Surrogate-model predictions

| crystal | case | method | association energy for neutral defects (positive means attraction) [eV] |
|---|---|---|---|
| low quartz (SiO2) | (F(i)–Y(Si)) defect complex | ML-predicted HSE06 | 1.78 |